Estimated by a model fitted to DFT

## α-quartz GeO2 (P3121), complex of tungsten in place of one germanium atom and an extra, interstitial fluorine atom
surrogate HSE06 results
binding energy (Fermi level at the conduction band's bottom): 0.56 eV

## zinc-blende GaP, complex of substitutional Mg on the Ga sublattice and Sr at a Ga site
estimated HSE06 results
energy gain upon Mg_Ga(-1) + Sr_Ga(+1) → Mg_Ga–Sr_Ga(0): 0.48 eV

## wurtzite ZnO, one Li atom in an interstitial position in the first coordination shell of an extra Ni atom between lattice sites
ML-predicted HSE06 results
remark: shallow levels aren't counted
position of the +2/+1 level above the VBM: 1.72 eV

## tetragonal SrTiO3, Si_Sr-Y_Ti complex
estimated HSE06 results
binding energy (positive if they attract) (between neutral defects): 2.92 eV